Al0.0625Ga0.9375As0.9375Sb0.0625/Al0.0625Ga0.9375As on GaAs(001) was studied in ML-HSE06 + SOC (remark: this method failed a lab check), where its hole barrier from the first layer into the second equals 0.11 eV.
the InP0.625As0.375/In0.3125Al0.6875As0.1875P0.8125 heterojunction, pseudomorphic on InP(110) was studied in ML-HSE06 + SOC (remark: this method failed a lab check), where its hole barrier from the first layer into the second equals 0.31 eV.
In0.625Al0.125Ga0.25P/ZnTe on InP(110) was studied in ML-HSE06 + SOC (remark: this method failed a lab check), where its hole barrier from the first layer into the second equals -0.50 eV.
Within ML-HSE06 + SOC, the Ga0.75In0.25As/AlSb0.5As0.5 heterojunction, pseudomorphic on GaAs(001) (remark: this method failed a lab check) is found to have a hole barrier from the first layer into the second of -0.12 eV.
Within ML-HSE06 + SOC, the ZnTe0.75S0.25/In0.5625Ga0.4375As0.125Sb0.875 heterojunction, pseudomorphic on InP(001) (remark: this method failed a lab check) is found to have a hole barrier from the first layer into the second of -1.12 eV.
the In0.4375Al0.1875Ga0.375P/GaP0.75As0.25 heterojunction, pseudomorphic on GaAs0.1875P0.8125(001) was studied in ML-HSE06 + SOC (remark: this method failed a lab check), where its hole barrier from the first layer into the second equals -0.13 eV.
the In0.125Al0.375Ga0.5N/Ga0.25Al0.75N heterojunction, pseudomorphic on GaN(0001) was studied in ML-HSE06 + SOC (remark: this method failed a lab check), where its hole barrier from the first layer into the second equals 0.32 eV.
the Cd0.8125Zn0.1875S/Ge heterojunction, pseudomorphic on GaAs(001) was studied in ML-HSE06 + SOC (remark: this method failed a lab check), where its hole barrier from the first layer into the second equals -1.88 eV.
the Ge0.9375Si0.0625/Si0.125Ge0.84375Sn0.03125 heterojunction, pseudomorphic on Si0.75Ge0.25(001) was studied in ML-HSE06 + SOC (remark: this method failed a lab check), where its hole barrier from the first layer into the second equals -0.01 eV.
Within ML-HSE06 + SOC, the InAs/Cd0.125Mg0.875S0.5Se0.5 heterojunction, pseudomorphic on InAs0.8125P0.1875(110) (remark: this method failed a lab check) is found to have a hole barrier from the first layer into the second of 1.72 eV.
the ZnTe/Mg0.6875Cd0.3125Se heterojunction, pseudomorphic on CdSe(001) was studied in ML-HSE06 + SOC (remark: this method failed a lab check), where its hole barrier from the first layer into the second equals 1.34 eV.
Within ML-HSE06 + SOC, the Al0.5In0.5As/InP heterojunction, pseudomorphic on GaSb(001) (remark: this method failed a lab check) is found to have a hole barrier from the first layer into the second of 0.13 eV.
the Ga0.125Al0.875N/Al0.9375In0.0625N heterojunction, pseudomorphic on GaN(10−10) was studied in ML-HSE06 + SOC (remark: this method failed a lab check), where its hole barrier from the first layer into the second equals 0.03 eV.
the InN/Ga0.875In0.125N heterojunction, pseudomorphic on GaN(10−10) was studied in ML-HSE06 + SOC (remark: this method failed a lab check), where its hole barrier from the first layer into the second equals 0.63 eV.
Within ML-HSE06 + SOC, the Ga0.125In0.875As/Cd0.8125Hg0.1875Se heterojunction, pseudomorphic on GaAs0.25Sb0.75(001) (remark: this method failed a lab check) is found to have a hole barrier from the first layer into the second of 0.58 eV.
Within ML-HSE06 + SOC, Al0.5625Ga0.4375As/In0.25Ga0.75P on GaP(001) (remark: this method failed a lab check) is found to have a hole barrier from the first layer into the second of 0.27 eV.
the Al0.75Ga0.25As0.0625Sb0.9375/Ga0.625Al0.375Sb heterojunction, pseudomorphic on GaSb(001) was studied in ML-HSE06 + SOC (remark: this method failed a lab check), where its hole barrier from the first layer into the second equals -0.21 eV.
the In0.5625Ga0.4375As0.875P0.125/GaSb0.6875P0.3125 heterojunction, pseudomorphic on GaAs(110) was studied in ML-HSE06 + SOC (remark: this method failed a lab check), where its hole barrier from the first layer into the second equals -0.56 eV.
InAs/In0.0625Al0.9375As0.5Sb0.5 on InAs0.8125P0.1875(001) was studied in ML-HSE06 + SOC (remark: this method failed a lab check), where its hole barrier from the first layer into the second equals 0.00 eV.
the In0.5625Al0.0625Ga0.375As/AlSb0.0625As0.9375 heterojunction, pseudomorphic on GaP(001) was studied in ML-HSE06 + SOC (remark: this method failed a lab check), where its hole barrier from the first layer into the second equals 0.58 eV.
Within ML-HSE06 + SOC, the Ga0.75In0.25N/Al0.75In0.25N heterojunction, pseudomorphic on GaN(0001) (remark: this method failed a lab check) is found to have a hole barrier from the first layer into the second of 0.44 eV.
Within ML-HSE06 + SOC, the In0.875Ga0.125As0.4375P0.5625/InP0.25As0.75 heterojunction, pseudomorphic on InP(001) (remark: this method failed a lab check) is found to have a hole barrier from the first layer into the second of -0.22 eV.
the Cd0.5625Zn0.4375Se/Cd0.8125Zn0.1875Se heterojunction, pseudomorphic on Zn0.375Cd0.625Se(001) was studied in ML-HSE06 + SOC (remark: this method failed a lab check), where its hole barrier from the first layer into the second equals -0.02 eV.
Within ML-HSE06 + SOC, In0.1875Ga0.8125Sb/ZnS0.625Se0.375 on GaSb(001) (remark: this method failed a lab check) is found to have a hole barrier from the first layer into the second of 1.35 eV.
the Ga0.125In0.875As/Ga0.75In0.25As heterojunction, pseudomorphic on GaAs(001) was studied in ML-HSE06 + SOC (remark: this method failed a lab check), where its hole barrier from the first layer into the second equals 0.20 eV.
Within ML-HSE06 + SOC, the Al0.3125Ga0.6875As0.4375P0.5625/GaP0.875As0.125 heterojunction, pseudomorphic on Si0.90625Sn0.09375(001) (remark: this method failed a lab check) is found to have a hole barrier from the first layer into the second of -0.11 eV.
the In0.0625Al0.5625Ga0.375As/In0.75Ga0.25P0.625Sb0.375 heterojunction, pseudomorphic on InP(110) was studied in ML-HSE06 + SOC (remark: this method failed a lab check), where its hole barrier from the first layer into the second equals -0.48 eV.
the Cd0.6875Zn0.3125S/In0.8125Ga0.1875As0.3125P0.6875 heterojunction, pseudomorphic on ZnS0.875Se0.125(001) was studied in ML-HSE06 + SOC (remark: this method failed a lab check), where its hole barrier from the first layer into the second equals -1.37 eV.
the Ga0.8125Al0.1875As/Al0.0625Ga0.9375P0.875Sb0.125 heterojunction, pseudomorphic on GaAs(001) was studied in ML-HSE06 + SOC (remark: this method failed a lab check), where its hole barrier from the first layer into the second equals -0.01 eV.
Al0.0625Ga0.9375As0.8125P0.1875/In0.8125Al0.1875As0.6875P0.3125 on In0.125Al0.875As(001) was studied in ML-HSE06 + SOC (remark: this method failed a lab check), where its hole barrier from the first layer into the second equals 0.01 eV.
Within ML-HSE06 + SOC, Al0.5Ga0.5As/InP on AlAs(001) (remark: this method failed a lab check) is found to have a hole barrier from the first layer into the second of 0.03 eV.
Within ML-HSE06 + SOC, InP/Hg0.375Mg0.625Se on In0.625Al0.375As(001) (remark: this method failed a lab check) is found to have a hole barrier from the first layer into the second of 0.50 eV.